These calculated values have been blurred a little, so none is exact

wurtzite GaN, C_N-Li_Ga complex; approximate HSE06 (remark: C_N–Li_Ga(+3) can rearrange into a lower defect; C_N–Li_Ga can rearrange into a lower defect); +3/+1 level below the conduction band minimum 1.88 eV
monoclinic HfO2, nearest-neighbor pair of an oxygen atom at an interstitial site and substitutional silicon on the hafnium sublattice; approximate HSE06 (remark: some electrons of Si_Hf–O_i(-4) may be the host's own; Si_Hf–O_i(-4) may not be converged); -2/-4 thermodynamic level (from VBM) 5 eV